Approximate values from a learned model for real and hypothetical materials.

| formula | space group | system | theory | remark | result |
|---|---|---|---|---|---|
| BaSrNp2U2O12 | P4/mmm | - | ML-r2SCAN+U | - | mean electron mass 9.2 electron masses |
| largely disordered BeW electrode on a-Al2O3, with 2 interfacial O atoms per nm² | - | - | ML-r2SCAN | a learned potential made the glass | unrelaxed work of separation 2.46 J/m² |
| Bi3In5Sb2Sn3 | No. 187 | - | ML-r2SCAN+rVV10 | - | energy of formation 0.05 eV per atom |
| non-crystalline 48Al2O3-32Y2O3-10P2O5-10Ga2O3 (mol%) | - | - | ML-r2SCAN with HSE06's shift | a learned potential made the glass; this method failed a lab check | predicted Tauc gap 5.65 eV |
| BiCaO5P(011) surface | No. 2 | - | ML-r2SCAN | - | ionization potential 6.21 eV |
| BC2Sc2(100) surface | No. 139 | - | ML-r2SCAN | - | work function 3.12 eV |
| Ag5AuP | No. 123 | diffusion of interstitial Au, path: the easiest | ML-r2SCAN on a learned potential's paths | - | migration barrier 0.36 eV |
| IrLiMoOs | No. 216 | - | ML-r2SCAN | - | resistivity at 300 K 23.3 μΩ cm |
| NiMo2O7 | C2/c | - | ML-r2SCAN+U | - | bulk modulus 90 GPa |
| Fe2S3 | C2/c | - | ML-r2SCAN | - | bulk modulus 31.0 GPa |
| BiCu(100) surface | No. 221 | - | ML-RPBE | - | adsorption energy of H by RPBE 0.42 eV |
| K(110)/MoC(10−10) stack | - | - | ML-r2SCAN+rVV10 | this method failed a lab check | work of separation 1.38 J/m² |
| β-Al0.5In0.5GaO3/β-Al0.5Ga1.5O3 on β-Ga2O3(001) | - | - | an ML model of a dielectric-dependent hybrid with spin–orbit coupling | this method failed a lab check | electron barrier from the first layer into the second 0.41 eV |
| GaAs(100) with a HfSi(001) overlayer, fit 4 | - | - | ML-r2SCAN+rVV10 | this method failed a lab check | work of separation 1.91 J/m² |
| Ta impurity in Ti at T = 700 K | - | - | ML-r2SCAN | - | free energy of segregation to grain boundaries -0.21 eV |
| Al4CuIn3Ir5Zr3(30-32) surface | No. 189 | - | ML-r2SCAN | - | work function 4.23 eV |
| non-crystalline Sb11Te78Se5S6 | - | - | ML-r2SCAN with HSE06's shift | a learned potential made the glass; this method failed a lab check | predicted Tauc gap 0.52 eV |
| monoclinic gadolinium tungstate | - | at 300 K | ML-r2SCAN | - | isotopically pure lattice thermal conductivity 1.72 W/(m K) |
| interface between a-Nb2Si2O9 and InP | - | - | ML-r2SCAN with hybrid band edges | a learned potential made the glass; this method failed a lab check | electron barrier 1.81 eV |
| SiC(111)B [F-43m] with a NiGe(001) overlayer, fit 2 | - | - | ML-r2SCAN+rVV10 with HSE06 band edges | this method failed a lab check | electron barrier 0.69 eV |
| TlSr2TaO6 | P21/c | - | ML-r2SCAN | - | mean electron mass 0.61 electron masses |
| CuTiO3 | Cc | - | ML-PBE0 | - | electronic permittivity 5.45 |
| ordered Ga0.5Al0.5As0.5P0.5 | No. 24 | - | ML-r2SCAN+rVV10 | - | mean electron mass 0.35 electron masses |
| LaNi3 in contact with Si(110) | - | - | ML-r2SCAN with HSE06 band edges | this method failed a lab check | electron barrier 0.47 eV |